Within ML-HSE06, the (100) surface of Zn5TeS4 (I-4m2) (from the bulk band edges) is found to have an E_vac − E_VBM of 5.84 eV. The (11-20) surface of Ba3Lu(BTe3)3 (R-3) (from the bulk band edges) was studied in ML-HSE06, where its E_vac − E_VBM equals 4.45 eV. The (101̄0) surface plane of Ga₄O₉Sr₃ (R32) (from the bulk band edges) was studied in ML-r2SCAN, where its E_vac − E_VBM equals 5.99 eV. The (011) surface plane of H₂O₄SiZn (Pc) (from the bulk band edges) was studied in ML-r2SCAN, where its E_vac − E_VBM equals 7.80 eV. The (100) surface of CuAlO2 (I-4m2) (from the bulk band edges) was studied in ML-r2SCAN, where its E_vac − E_VBM equals 5.15 eV. The (001) surface plane of SSeY (Immm) (from the bulk band edges) was studied in ML-HSE06, where its E_vac − E_VBM equals 6.47 eV. Within ML-r2SCAN+U, the (010) surface of Fr4FeRuO8 (Cmmm) (from the bulk band edges) is found to have an E_vac − E_VBM of 3.53 eV. Within ML-HSE06, the (010) surface of NaIn3S5 (C2/m) (from the bulk band edges) is found to have an E_vac − E_VBM of 6.56 eV. The (110) surface plane of BeTe (F4̄3m) (from the bulk band edges) was studied in ML-r2SCAN+rVV10, where its E_vac − E_VBM equals 5.42 eV. The (112) surface plane of Al₂AsP (P4̄m2) (from the bulk band edges) was studied in ML-HSE06, where its E_vac − E_VBM equals 5.95 eV. The (0001) surface plane of Cd₂O₇Sb₂ (P3₁21) (from the bulk band edges) was studied in ML-r2SCAN+U, where its E_vac − E_VBM equals 7.27 eV. Within ML-r2SCAN, the (110) surface plane of O₇Ra₃Sn₂ (I4/mmm) (from the bulk band edges) is found to have an E_vac − E_VBM of 5.98 eV.